Machine-learning estimates, not calculations

At the ML-estimated r2SCAN+rVV10 level, Sr2ZnN2(001) [I4/mmm] on top of ZnS(100) [F-43m] shows a work of separation (WoS) of 1.4 J/m².

According to ML-estimated r2SCAN+rVV10, TaIrTe4(001) [Pmn21] on top of Bi2Ru2O7(111) [Fd-3m] has a work of separation (WoS) of 0.7 J/m².

According to ML-estimated r2SCAN+rVV10, SrPd5(11-21) [P6/mmm] on top of Mg(10-10) [P63/mmc] has a work of separation (WoS) of 2.9 J/m².

At the ML-estimated r2SCAN+rVV10 level, Pm-3m ThRh3(100) on Pm-3m FeCo(110) shows a work of separation (WoS) of 4.4 J/m².

According to ML-estimated r2SCAN+rVV10, PtSe2(0001) [P-3m1] on top of ZrIr3(111) [Pm-3m] has a work of separation (WoS) of 2 J/m².

According to ML-estimated r2SCAN+rVV10, ZrRh3(111) [Pm-3m] on top of ThOS(001) [P4/nmm] (remark: this method failed a lab check: work of separation) has a work of separation (WoS) of 2.1 J/m².

At the ML-estimated r2SCAN+rVV10 level, P-3m1 SnSe2(0001) on P63/mmc MoSe2(0001) shows a work of separation (WoS) of 0.3 J/m².

According to ML-estimated r2SCAN+rVV10, Pm-3m NbIr3(100) on Fm-3m CdF2(111) (remark: this method failed a lab check: work of separation) has a work of separation (WoS) of 1.7 J/m².

At the ML-estimated r2SCAN+rVV10 level, YPt2(111) [Fd-3m] on top of WSi2(001) [I4/mmm] shows a work of separation (WoS) of 3.8 J/m².

According to ML-estimated r2SCAN+rVV10, YbPd(111) [Pm-3m] on top of YZn(111) [Pm-3m] has a work of separation (WoS) of 3.5 J/m².

According to ML-estimated r2SCAN+rVV10, Cr5B3(001) [I4/mcm] on top of PtAl(100) [P213] has a work of separation (WoS) of 4.2 J/m².

According to ML-estimated r2SCAN+rVV10, BAs(110) [F-43m] on top of CaMg2Sb2(0001) [P-3m1] has a work of separation (WoS) of 0.5 J/m².

According to ML-estimated r2SCAN+rVV10, the Cr(110)–Mo2B(101) interface (remark: this method has passed no lab check, and failed one on pairs that react) has an interfacial cleavage energy of 4.3 J/m².

According to ML-estimated r2SCAN+rVV10, PdGa(110) [P213] on top of AgCl(110) [Fm-3m] (remark: this method failed a lab check: work of separation) has a work of separation (WoS) of 1.3 J/m².

At the ML-estimated r2SCAN+rVV10 level, Ag(111) [Fm-3m] on top of TaN(10-11) [P-62m] shows a work of separation (WoS) of 1.9 J/m².

According to ML-estimated r2SCAN+rVV10, Im-3m K(100) on Pm-3m LaSn3(100) has a work of separation (WoS) of 0.9 J/m².

According to ML-estimated r2SCAN+rVV10, I4/mcm Nb5Si3(100) on Fd-3m ScNi2(100) has a work of separation (WoS) of 4.1 J/m².

At the ML-estimated r2SCAN+rVV10 level, Tl(10-11) [P63/mmc] on top of CaAgAs(0001) [P-62m] (remark: this method failed a lab check: work of separation) shows a work of separation (WoS) of 0.8 J/m².

According to ML-estimated r2SCAN+rVV10, Ti8Se3(20-1) [C2/m] on top of ThIr5(10-10) [P6/mmm] has a work of separation (WoS) of 5.7 J/m².

According to ML-estimated r2SCAN+rVV10, the In(101)–TiAl-terminated Ti3AlN(111) interface (remark: this method has passed no lab check, and failed one on pairs that react) has an interfacial cleavage energy of 2.4 J/m².

At the ML-estimated r2SCAN+rVV10 level, InSb(110) [F-43m] on top of RbIO3(11-20) [R3m] shows a work of separation (WoS) of 0.6 J/m².

At the ML-estimated r2SCAN+rVV10 level, WN(0001) [P-6m2] on top of MgO(100) [Fm-3m] (remark: this method failed a lab check: work of separation) shows a work of separation (WoS) of 1.2 J/m².

At the ML-estimated r2SCAN+rVV10 level, PdCu3(111) [Pm-3m] on top of Al5C3N(0001) [P63/mmc] (remark: this method failed a lab check: work of separation) shows a work of separation (WoS) of 1.8 J/m².

According to ML-estimated r2SCAN+rVV10, Fe3Al(110) [Fm-3m] on top of Bi2OS2(001) [P4/nmm] (remark: this method failed a lab check: work of separation) has a work of separation (WoS) of 2.1 J/m².

At the ML-estimated r2SCAN+rVV10 level, Ni3C(01-12) [R-3c] on top of ScGe(001) [Cmcm] shows a work of separation (WoS) of 3.3 J/m².

According to ML-estimated r2SCAN+rVV10, KCl(110) [Fm-3m] on top of GaP(110) [F-43m] has a work of separation (WoS) of 0.3 J/m².

According to ML-estimated r2SCAN+rVV10, YIr2(111) [Fd-3m] on top of Hf2Ge(112) [I4/mcm] has a work of separation (WoS) of 5.1 J/m².

According to ML-estimated r2SCAN+rVV10, HfMo2(111) [Fd-3m] on top of Pt2Si(101) [I4/mmm] has a work of separation (WoS) of 4.2 J/m².

According to ML-estimated r2SCAN+rVV10, Pd(100) [Fm-3m] on top of Ir2Si(100) [Pnma] has a work of separation (WoS) of 3.9 J/m².

At the ML-estimated r2SCAN+rVV10 level, YH2(111) [Fm-3m] on top of TiAl3(101) [I4/mmm] shows a work of separation (WoS) of 1.9 J/m².

According to ML-estimated r2SCAN+rVV10, Gd3NbO7(010) [Cmcm] on top of Ba3SiO5(001) [I4/mcm] has a work of separation (WoS) of 1.2 J/m².

According to ML-estimated r2SCAN+rVV10, Ga3PO7(11-20) [R3m] on top of GaP(110) [F-43m] has a work of separation (WoS) of 1.7 J/m².